Estimates, from a fitted model

Columns: ML-estimated formation enthalpy [eV atom⁻¹]; ML-estimated melting temperature [K]
sodium hexachloropalladate(IV) is -1.2 600
EuNi$_{2}$ is -0.29 1400
In$_{2}$CO$_{4}$F$_{2}$ is -2.0 1400
Co2MoGa is -0.19 1600
Ca$_{2}$PHO$_{5}$ is -2.9 1600
Re$_{4}$Ga$_{7}$ is -0.17 1700
LuN$_{2}$ is -1.1 2000
kieserite-type CoH$_{2}$SeO$_{5}$ is -1.0 780
AgRh is 0.19 1500
BaGeSeS is -1.3 1200
Mg$_{0.28}$Fe$_{2.72}$O$_{4}$ is -1.8 1700
Cu$_{2}$Ge is -0.03 940
YTa$_{2}$ is 0.01 2100
TlAgO$_{0.06}$Te$_{1.94}$ (I$\bar{4}$m2) is -0.16 690
Li$_{0.02}$Mg$_{0.98}$ is -0.02 870
LaAg$_{6}$Au is -0.22 1300
InMo$_{3}$ (Pm$\bar{3}$n) is 0.04 2100
Li17In4 is -0.21 650
TlIn$_{5}$Te$_{8}$ is -0.41 900
AgBiCl4 is -0.9 630